Estimates, from a fitted model

Columns: ML-estimated highest phonon frequency [cm-1]; ML-estimated Debye characteristic temperature [kelvin]
RbSiAg$_2$NO$_2$ 1043 250
orthorhombic zinc cadmium antimonide (Zn$_{0.15}$Cd$_{0.85}$Sb) (Pbca) 180 190
CsH₅IBrO₅ 2490 180
lanthanum yttrium gadolinium oxide (LaY$_{0.94}$Gd$_{0.06}$O$_3$) 617 440
magnesium mercury bromide (Mg$_3$HgBr$_7$) 328 150
zinc cadmium oxide (Zn$_5$CdO$_6$) 576 380
Bi$_2$SO$_6$ 1151 290
Y-Sn-Rh compound YSn$_3$Rh 224 240